Rough figures, taken from calculations and perturbed at random

| compound | case | functional | energy barrier for diffusion (excluding formation) (along [1 0 1]) [eV] |
|---|---|---|---|
| monoclinic HfO2 | diffusing Zr interstitials, q = +2 | approximate r2SCAN | 2.38 |